Learned estimates of DFT results for materials that may not exist.

compound; method; ΔG_seg at grain boundaries [eV]
selenium in ruthenium at 500 K; ML-r2SCAN; -1.25